melt-quenched amorphous W26N40H34 (ρ = 2.986 g/cm³) by ML-r2SCAN+rVV10 (remark: a learned potential made the glass; the potential biases the coordination) => average coordination number 4.5
melt-quenched amorphous Si44In17Te39 by ML-r2SCAN+rVV10 (remark: a learned potential made the glass) => average coordination number 3.2
melt-quenched amorphous Ge21Sb25Zr45Se9 by ML-r2SCAN+rVV10 (remark: a learned potential made the glass) => average coordination number 8.2
amorphous C67Si25H8 at 2.968 g/cm³ by ML-r2SCAN+rVV10 (remark: a learned potential made the glass; the potential biases the coordination) => average coordination number 3.8
melt-quenched amorphous H36Cu18Si28B18 (ρ = 1.552 g/cm³) by ML-r2SCAN+rVV10 (remark: a learned potential made the glass; the potential biases the coordination) => average coordination number 4.9
melt-quenched amorphous Ge18S82 by ML-r2SCAN+rVV10 (remark: a learned potential made the glass) => average coordination number 2.3
amorphous As33Sb26Te41 by ML-r2SCAN+rVV10 (remark: a learned potential made the glass) => average coordination number 2.7
melt-quenched amorphous Mg29Sn5Ga49Te17 by ML-r2SCAN+rVV10 (remark: a learned potential made the glass) => average coordination number 6.1
melt-quenched amorphous In41S41Se18 by ML-r2SCAN+rVV10 (remark: a learned potential made the glass) => average coordination number 3.8
amorphous Si34Se41Te25 by ML-r2SCAN+rVV10 (remark: a learned potential made the glass) => average coordination number 2.7
melt-quenched amorphous C49H51 (ρ = 2.618 g/cm³) by ML-r2SCAN+rVV10 (remark: a learned potential made the glass; the potential biases the coordination) => average coordination number 3.9
amorphous W68Ta13Si19 by ML-DFT (r2SCAN) (remark: a learned potential made the glass) => average coordination number 12.6
melt-quenched amorphous As34Ta9Te57 by ML-r2SCAN+rVV10 (remark: a learned potential made the glass) => average coordination number 2.9
a-Fe71Nb17Co12 by ML-DFT (r2SCAN) (remark: a learned potential made the glass) => average coordination number 12.7
melt-quenched amorphous Si42H58 (ρ = 1.691 g/cm³) by ML-r2SCAN+rVV10 (remark: a learned potential made the glass; the potential biases the coordination) => average coordination number 4.0
melt-quenched amorphous Ge10Sb15Si75 by ML-r2SCAN+rVV10 (remark: a learned potential made the glass) => average coordination number 4.7
melt-quenched amorphous As18Ge19Se63 by ML-r2SCAN+rVV10 (remark: a learned potential made the glass) => average coordination number 2.6
amorphous B33Si33N17H17 at 2.310 g/cm³ by ML-r2SCAN+rVV10 (remark: a learned potential made the glass; the potential biases the coordination) => average coordination number 4.2
melt-quenched amorphous Ni35B41Ta24 by ML-DFT (r2SCAN) (remark: a learned potential made the glass) => average coordination number 11.2
melt-quenched amorphous Sb61Nb12Te17S10 by ML-r2SCAN+rVV10 (remark: a learned potential made the glass) => average coordination number 3.7
melt-quenched amorphous Ge30As40S30 by ML-r2SCAN+rVV10 (remark: a learned potential made the glass) => average coordination number 3.0
a-Ta43Co34Zr15Si8 by ML-DFT (r2SCAN) (remark: a learned potential made the glass) => average coordination number 12.4
amorphous Sb20S52Te28 by ML-r2SCAN+rVV10 (remark: a learned potential made the glass) => average coordination number 2.3
melt-quenched amorphous Ge38S15Te31Se16 by ML-r2SCAN+rVV10 (remark: a learned potential made the glass) => average coordination number 2.8
amorphous Si40Se24Te36 by ML-r2SCAN+rVV10 (remark: a learned potential made the glass) => average coordination number 2.8
melt-quenched amorphous P49H51 (ρ = 2.042 g/cm³) by ML-r2SCAN+rVV10 (remark: a learned potential made the glass; the potential biases the coordination) => average coordination number 3.7
amorphous Si80H20 at 2.246 g/cm³ by ML-r2SCAN+rVV10 (remark: a learned potential made the glass; the potential biases the coordination) => average coordination number 4.0
a-W82Cu15Ge3 by ML-DFT (r2SCAN) (remark: a learned potential made the glass) => average coordination number 12.6
a-Co78Fe16P6 by ML-DFT (r2SCAN) (remark: a learned potential made the glass) => average coordination number 12.6
melt-quenched amorphous Ti23P14Se63 by ML-r2SCAN+rVV10 (remark: a learned potential made the glass) => average coordination number 3.5
melt-quenched amorphous As10Ga24Se66 by ML-r2SCAN+rVV10 (remark: a learned potential made the glass) => average coordination number 2.8
melt-quenched amorphous P23Si37Te23Se17 by ML-r2SCAN+rVV10 (remark: a learned potential made the glass) => average coordination number 3.0